A fitted model's guesses for materials that may not exist (not simulated directly)

NiAl(110) on SiO2(101) (α-cristobalite structure)
functional: ML-r2SCAN+rVV10
remark: this method failed a lab check
ideal work of separation: 0.2 J m⁻²

orthorhombic Pd-Ag-Zn compound Pd3Ag4Zn2 (Cccm), (011) face
functional: ML-r2SCAN+rVV10
work function Φ: 4.5 eV

amorphous Ca69Sc24Co7 oxide
functional: ML-r2SCAN+rVV10
remark: a learned potential made the glass
density (d): 3.3 g/cc

β-Al0.5Ga1.5O3/β-Al0.5In0.25Ga1.25O3 on a (−201) β-Al0.5In0.5GaO3 substrate
functional: an ML model of a dielectric-dependent hybrid+SOC
remark: this method failed a lab check
conduction band step from the first layer to the second layer: 0.0 eV

tetragonal Pt-Cu-Zn compound Pt12CuZn3 (P4/mmm)
functional: ML-DFT-r2SCAN
E_form: -0.3 eV per atom

tetragonal GeS2 (I4_1/acd), arsenic in an interstitial position (As_{i}), Δμ at the growth limit of lowest defect ΔH_f
functional: ML-r2SCAN+rVV10 with HSE06 band edges
remark: further charges may be stable
defect formation energy E^f for a mid-gap Fermi level: 1.8 eV

MnPdSb6 (Pn-3), (100) surface
functional: ML-DFT-r2SCAN
surface energy γ: 0.5 J m⁻²

EuSi2/AlN (10-10) interface
functional: ML-r2SCAN with HSE06 band edges
remark: this method failed a lab check
n-type barrier height: 2.3 eV

monoclinic lithium manganese palladium oxide Li4MnPdO6 (C2)
functional: ML-DFT-HSE06
electronic part of the relative permittivity (ε_el): 5.1

melt-quenched amorphous FeCrSiB (atomic ratio Fe:Cr:Si:B = 67:6:16:11)
functional: ML-DFT-r2SCAN
remark: a learned potential made the glass
ΔE_f: 0.0 eV per atom

orthorhombic rubidium zinc zirconium selenide Rb2ZnZrSe4 (Fddd), (001) face
functional: ML-r2SCAN+rVV10
ionization potential: 5.0 eV

orthorhombic bismuth indium selenide BiInSe (Pnma)
functional: ML-GW (G₀W₀@r2SCAN)
estimated energy gap: 1.1 eV

interface between Sr (001) and Sb2O3 (100) (valentinite type)
functional: ML-r2SCAN+rVV10 with HSE06 band edges
n-type barrier height: 0.3 eV

Al/AlAs (001) interface
functional: ML-DFT-r2SCAN
specific interface energy γ_i: 1.0 J m⁻²

PbH3SBr3 (Pmc21)
functional: ML-r2SCAN and r2SCAN+rVV10
ε_s: 17

MgLa on ZnTe(001)
functional: ML-DFT-r2SCAN
specific interface energy γ_i: -1.9 J m⁻²

largely disordered PtTl on amorphous ZrO2
functional: ML-DFT-r2SCAN
remark: a learned potential made the glass
rigid work of separation: 0.5 J m⁻²

Ir(111) on PbWO4(001) (scheelite structure)
functional: ML-r2SCAN+rVV10
remark: this method failed a lab check
ideal work of separation: 0.9 J m⁻²

orthorhombic Sc-Fe-Ir compound Sc7Fe15Ir5 (C222_1), (501) face
functional: ML-DFT-r2SCAN
work function Φ: 3.8 eV

tetragonal silver aluminum telluride Ag3AlTe4 (I-42m), (110) face
functional: ML-r2SCAN+rVV10
work function Φ: 5.4 eV

monoclinic barium rhodium phosphide Ba4RhP (C2/m)
functional: ML-r2SCAN+rVV10
Drude plasma frequency: 1.6 eV

film of cubic YMg (110) on B3 AlSb (111)B
functional: ML-r2SCAN+rVV10 with HSE06 band edges
remark: this method failed a lab check
n-type barrier height: 0.9 eV

orthorhombic AuSSe2SrY (Cmcm), calculated at 300 K
functional: ML-DFT-r2SCAN
κ_L (isotopically pure): 1.1 W/m-K

orthorhombic gold tin iridium sulfide AuSnIrS3 (Cmcm)
functional: ML-DFT-r2SCAN
Drude plasma frequency: 1.6 eV

crystalline Re3Zn in contact with a-Al2O3
functional: ML-DFT-r2SCAN
remark: a learned potential made the glass; this method failed a lab check
effective gate work function φ_m,eff: 4.6 eV

Bi25O38 (P1), (001) surface
functional: ML-DFT-r2SCAN
ionization potential: 4.7 eV

tetragonal strontium calcium titanium nitride SrCaTi2N4 (P4mm), (001) face
functional: ML-DFT-r2SCAN
ionization potential: 2.7 eV

glassy In25.5Zn14.9Sn2.1O57.4
functional: ML-r2SCAN+rVV10
remark: a learned potential made the glass
Young's modulus: 106 GPa

monoclinic HNaO4S (Pm), (201) face, from the bulk band edges
functional: ML-DFT-r2SCAN
ionization potential: 7.9 eV

cubic NaBr (110)/rhombohedral GeTe (11-20) stack
functional: ML-r2SCAN+rVV10 with HSE06 band edges
valence band step from the substrate to the film: -2.7 eV

orthorhombic AlAs2GaHgS (Pmn2_1), (010) face
functional: ML-DFT-r2SCAN
ionization potential: 5.2 eV

CaCu4Al2 (I4/mmm)
functional: ML-DFT-r2SCAN
modulus of rigidity: 48 GPa